Estimated by a model fitted to DFT

ML-HSE06 gives the F_O-Fe_Hf complex in monoclinic HfO2 (remark: shallow levels aren't counted) a transition level above valence band (0/-1) of 2.98 eV.